Estimates for ideal, clean interfaces

formula, method, remark, work of separation W_sep [J m-2]
RuAs2(001) on AlN(0001)A, estimated r2SCAN+rVV10, -, 2.44
NiAl(110) on PbI2(0001) [4H polytype], estimated r2SCAN+rVV10, this method failed a lab check: work of separation, 0.27
Ti3SiC2(0001) on La2O2Te(103), estimated r2SCAN+rVV10, this method failed a lab check: work of separation, 2.02
ZrB12(100) on Ba4Sb2O(001), estimated r2SCAN+rVV10, this method failed a lab check: work of separation, 1.56
Sr3Sn2O7(100) on AgLaOS(001), estimated r2SCAN+rVV10, -, 1.32
Cr5B3(112) on FeNi(001), estimated r2SCAN+rVV10, -, 5.33
Fd-3m TiW(111) [bcc (111)] on I4/mmm Pt2Si(101), estimated r2SCAN+rVV10, -, 4.54
Mg(10-11) on Sm2O2Se(01-11), estimated r2SCAN+rVV10, this method failed a lab check: work of separation, 1.16
TaNi2(001) on BiOCl(001), estimated r2SCAN+rVV10, this method failed a lab check: work of separation, 0.72
DyH2(111) on CaTe(100), estimated r2SCAN+rVV10, this method failed a lab check: work of separation, 0.7
Na(110) deposited on HfO2(111) (baddeleyite type), estimated r2SCAN+rVV10, this method failed a lab check: a work of adhesion's change between two substrates, 0.68
Pnnm FeSe2(001) on P42/nmc ZrO2(001), estimated r2SCAN+rVV10, -, 0.94
TaN(11-20) [P-6m2] on CaMgC2O6(21-34), estimated r2SCAN+rVV10, this method failed a lab check: work of separation, 1.24
Pm-3m SrMg(100) on Pm-3m ZrRh3(100), estimated r2SCAN+rVV10, -, 3.33
P63mc CdS(11-20) on P-6m2 GaSe(0001), estimated r2SCAN+rVV10, -, 0.24
Pb(001) deposited on N-terminated TaN(11−21) (ε-TaN type), estimated r2SCAN+rVV10, "this method has passed no lab check, and failed one on pairs that react", 1.12